Learned estimates of DFT results for materials that may not exist (not simulated directly)

formula, functional, remark, E_form [eV atom⁻¹]
a-Sb7S79Te14, ML-r²SCAN+rVV10, a learned potential made the glass, 0.08
amorphous Hf55Lu45 oxide, ML-r²SCAN+rVV10, a learned potential made the glass, -3.76
a-Ni10Ge7Te60Se23, ML-r²SCAN+rVV10, a learned potential made the glass, 0.00
amorphous Sb40Hf39Zn13B8 oxide, ML-r²SCAN+rVV10, a learned potential made the glass, -2.46